{"compound": "La3 Ni1 P5", "space_group": "P63/mcm, hexagonal", "method": "ML-r2SCAN+rVV10", "plasma frequency [eV]": 3.59}
{"compound": "LaAuGa3", "space_group": "Cmcm", "method": "ML-r2SCAN", "plasma frequency [eV]": 4.37}
{"compound": "AgAu2Ga2Sn", "space_group": "P-3m1", "method": "ML-r2SCAN", "plasma frequency [eV]": 7.39}
{"compound": "Au1 Cu5 La2 Pt5 Zr3", "space_group": "P1, triclinic", "method": "ML-r2SCAN", "plasma frequency [eV]": 2.76}
{"compound": "La3 Nd2 Sn4", "space_group": "P21/c, monoclinic", "method": "ML-r2SCAN+rVV10", "plasma frequency [eV]": 1.35}
{"compound": "Ag14 Ga6 Mo1 Pt14", "space_group": "Cm, monoclinic", "method": "ML-r2SCAN", "plasma frequency [eV]": 3.82}
{"compound": "Hf4TaSi3Ge7", "space_group": "Cc", "method": "ML-r2SCAN", "plasma frequency [eV]": 3.66}
{"compound": "YPd9Bi2", "space_group": "P4/mmm", "method": "ML-r2SCAN", "plasma frequency [eV]": 2.83}
{"compound": "Zr6TiPd", "space_group": "I4/mmm", "method": "ML-r2SCAN", "plasma frequency [eV]": 3.15}
{"compound": "B12 Cu7 Ho3 Pt5 Ru3", "space_group": "Pbam, orthorhombic", "method": "ML-r2SCAN", "plasma frequency [eV]": 2.46}
{"compound": "Rb2 Se4 Sn1 Zr1", "space_group": "P2/m, monoclinic", "method": "ML-r2SCAN+rVV10", "plasma frequency [eV]": 0.42}
{"compound": "Ir2 La1 Ni2 Sn1 Zn20", "space_group": "P3m1, trigonal", "method": "ML-r2SCAN", "plasma frequency [eV]": 3.49}
{"compound": "Al4 Pt4 Sr3", "space_group": "I-4, tetragonal", "method": "ML-r2SCAN", "plasma frequency [eV]": 2.83}
{"compound": "Sc2MnFe2", "space_group": "Immm", "method": "ML-r2SCAN, from the Fermi surface", "mean plasma frequency [eV]": 2.70}
{"compound": "Zr6CsO", "space_group": "P-1", "method": "ML-r2SCAN", "plasma frequency [eV]": 2.05}
{"compound": "Dy2ZnCu2W", "space_group": "P-1", "method": "ML-r2SCAN", "plasma frequency [eV]": 2.80}